Surrogate-model predictions

{"formula": "3C-SiC", "case": "Bi_Si-Cl_C pair", "xc": "ML-HSE06", "binding energy of the +3 complex [eV]": -0.84}
{"formula": "c-In2O3", "case": "C occupying one In site as a nearest neighbour of F substituting for O", "xc": "ML-predicted HSE06", "binding energy (positive if they attract) (between neutral defects) [eV]": 0.7}
{"formula": "theta-Al2O3", "case": "H interstitial and the In_Al substitutional defect on neighbouring sites", "xc": "surrogate HSE06", "binding energy for all-neutral constituents [eV]": 0.15}
{"formula": "wurtzite GaN", "case": "tin atom occupying a gallium site paired with an extra, interstitial lithium atom", "xc": "ML-predicted HSE06", "pair binding energy at total charge +2 [eV]": -0.45}